# Machine-learning estimates for known or invented materials (not calculations)

Na2Cu2Zr3S8 (C2/m), (100) surface by ML-r²SCAN+rVV10 => surface energy 0.42 J/m²
film of Sn(100) on ZrSi(210) by ML-r²SCAN+rVV10 (remark: this method failed a lab check) => work of separation 1.60 J/m²
I41md NbP(001) on P31c Si3N4(10-10) by ML-r²SCAN+rVV10 with HSE06 band edges (remark: this method failed a lab check) => electron barrier 3.86 eV
Ag4Mg8Al3CrTe16 (P-4m2) by ML-DFT (r2SCAN) => formation energy -0.67 eV per atom
CsPbBr3(110) (Pm-3m)/InGaZnO4(11-20) (R3m) heterojunction by ML-r²SCAN+rVV10 with HSE06 band edges => valence offset (film less substrate) 2.40 eV
Ta3Te4 (Cmmm), (201) surface by an ML model of the study of adsorption in HSE06+D4 (starting from r²SCAN's structures) => adsorption energy of H by HSE06+D4 -0.39 eV
Ba2InRh (P4/nmm), (001) surface by ML-r²SCAN+rVV10 => work function 2.49 eV
CoAuGe2 (R-3m) by ML-DFT (r2SCAN) => formation energy 0.02 eV per atom